Estimates for ideal, clean interfaces

Formula, Method, Work of separation [J/m²]
R-3m Ti5Al2C3(0001) on Cmcm YSi(001), surrogate r2SCAN+rVV10, 2.7
Ti2Se(100) (Pnnm) on top of Pt(100) (Fm-3m), surrogate r2SCAN+rVV10, 4.9